Estimates, from a fitted model

Columns: ML-estimated Young's modulus [GPa]; ML-estimated hardness [gigapascals]; ML-estimated bulk modulus K [GPa]; ML-estimated highest optical mode frequency [cm-1]
Ti<sub>14</sub>K<sub>9</sub>O<sub>35</sub>: 123, 5.5, 100, 888
LaAl0.4Ni4.6: 158, 5.6, 130, 315
BHo<sub>2</sub>NbS<sub>7</sub>: 82, 4.1, 66, 776
Sn<sub>0.98</sub>In<sub>0.02</sub>Se<sub>2</sub>: 45.5, 1.5, 32, 249
TlTeIrRu: 86, 3.0, 80, 233
MnH4ON4: 30.9, 1.6, 24, 3515
Si<sub>0.25</sub>C<sub>0.75</sub>: 464, 36, 230, 1210
Ti<sub>4</sub>ZrSi<sub>4</sub>N: 289, 12, 170, 557
Ti<sub>0.22</sub>W<sub>0.78</sub>C: 555, 28, 370, 756
Ti<sub>0.486</sub>Zr<sub>0.054</sub>Ta<sub>0.22</sub>V<sub>0.24</sub>C: 474, 33, 260, 742
hexagonal Fe<sub>0.63</sub>Zr<sub>0.37</sub>B<sub>2</sub> (P6/mmm, No. 191): 416, 21, 230, 893
Pt8Sn: 164, 2.1, 250, 179
Na2Pb2O5: 89, 2.6, 74, 580
Ta<sub>5</sub>ZrC<sub>6</sub>: 510, 22, 320, 676
Zn<sub>8</sub>Be<sub>5</sub>: 162, 5.3, 90, 484
BiV: 94, 2.1, 64, 215
Mo<sub>3</sub>K<sub>2</sub>SO<sub>13</sub>: 42.5, 2.5, 32, 1166
hexagonal Au<sub>2</sub>Ta (P6<sub>4</sub>22, No. 181): 186, 3.4, 200, 160
IrCo<sub>2</sub>Ta<sub>4</sub>: 281, 12, 260, 324
PrH<sub>6</sub>: 68, 3.1, 41, 2210
Al<sub>0.4</sub>B<sub>0.4</sub>Co<sub>6.32</sub>W<sub>0.88</sub>: 262, 6.9, 230, 404
SrSi<sub>1.99</sub>Ga<sub>0.01</sub>: 80, 4.5, 55, 445
Ti2Si2O3Br (Fm-3m): 109, 6.1, 65, 743
V<sub>3.4</sub>Ga<sub>0.6</sub>: 174, 6.3, 160, 314
Ti<sub>4</sub>YC<sub>4</sub>: 321, 15, 190, 697
Ti<sub>0.95</sub>V<sub>0.05</sub>C<sub>0.97</sub>: 457, 31, 240, 622
Cu<sub>3</sub>AlO: 138, 5.5, 130, 481
Hf<sub>0.048</sub>Zr<sub>0.192</sub>Ta<sub>0.22</sub>Rh<sub>0.54</sub>C: 281, 13, 260, 921
Ti0.3Nb0.7C: 500, 30, 280, 659
Al<sub>2</sub>BaPr<sub>2</sub>Se<sub>7</sub>: 61, 3.0, 44, 370
Ni<sub>5</sub>SiC<sub>2</sub>: 180, 7.8, 210, 713
Ba<sub>0.92</sub>Ni<sub>4</sub>Ga<sub>10.07</sub>Sn<sub>1.93</sub>: 116, 5.7, 90, 261